Estimates from a network trained on simulations for known or invented materials (not simulated directly)

When hexagonal Fe1 Ga1 Se1 Sn3 Te1 (P6_3mc) is calculated with ML-r2SCAN, the absorption of a small sphere in water (400 to 700 nm) is 9.6 μm²/μm³.
We ran ML-r2SCAN on orthorhombic Co7 Dy2 Mn3 (Imm2) and found that its absorption of a small sphere in water (400 to 700 nm) is 14.3 μm²/μm³.